Surrogate-model predictions

According to ML-predicted HSE06, the Ba–Mo complex (Ba_Zr–Mo_Zr) in m-zirconium dioxide has an E_bind (positive means attraction) for neutral defects of 3.95 eV.